Surrogate-model predictions

monoclinic HfO2 [P21/c], Ni atom at an interstitial site beside a W atom occupying a Hf site
functional: ML-estimated HSE06
pair binding energy at total charge -1: 0.74 eV